Estimates, from a fitted model

Columns: ML-estimated formation enthalpy [eV/atom]; ML-estimated atomic volume [Å³ per atom]; ML-estimated melting point [K]; ML-estimated elastic modulus [GPa]
Al0.79Ga1.21O3 -2.75 9.65 2000 289
BaTlH4Se2Cl3 -1.03 22.2 560 18.9
MgRu -0.02 15.69 1500 145
H2Se -0.06 17.22 300 11.1
LaTbSe -1.44 28.3 1900 77
RbVO2F2 -2.72 15.92 760 40.7
ErV3Mo6O13 -2.19 11.42 1800 164
K4EuH6 -0.40 20.8 790 27.7
KCdBr3 (P63/mmc) -1.48 30.6 710 22.6
LiHgCl3 -1.29 23.4 530 23.6
PbTe0.31Bi0.69 -0.16 32.0 630 40.3
YbGe2 -0.61 20.8 1300 95
SrSc4Si5O17 -3.50 11.81 1800 183
Ag0.18SbSe1.97S0.03 (P-3m1) -0.20 26.5 790 35.4
Ni3SO6 -1.41 10.57 1600 146
Pt2TiAl -0.91 15.04 1900 127